Neural-network predictions for possibly hypothetical materials.

Crystal & Space group & System & Theory & Median heat-carrier speed [km/s] \\
\hline
cesium hexachlorotechnetate(IV) (Cs$_2$TcCl$_6$) & Fm$\bar{3}$m, #225 & T = 300 K & ML-r2SCAN+rVV10 & 1.50 \\
InMgO$_4$V & P4$_1$22, #91 & T = 300 K & ML-r2SCAN+U & 3.52 \\
As$_4$Mg$_2$PSi$_5$ & C2, #5 & T = 300 K & ML-r2SCAN & 2.91 \\
Mg2CeSbO6 & C2/m & at 300 K & ML-r2SCAN+U & 3.40 \\
Ag2BeSiSe4 & I-42m & at 300 K & ML-r2SCAN+rVV10 & 1.64 \\
Na6CoTe4 & P6_3mc, no. 186 & for T = 300 K & ML-r2SCAN & 1.44 \\
BaFe$_2$OSe$_2$ & C2, #5 & T = 300 K & ML-r2SCAN & 1.86 \\
Ba$_4$InNbO$_8$ & P$\bar{3}$c1, #165 & T = 300 K & ML-r2SCAN & 2.51 \\
NiZnPtO4 & Imma & at 300 K & ML-r2SCAN & 2.90 \\
In$_2$PdS$_4$SeZr & P1, #1 & T = 300 K & ML-r2SCAN+rVV10 & 1.78 \\
Sm3CuSbS7 & P6_3, no. 173 & for T = 300 K & ML-r2SCAN & 2.08 \\
InKPSb$_3$ & P2$_1$/m, #11 & T = 300 K & ML-r2SCAN & 1.52 \\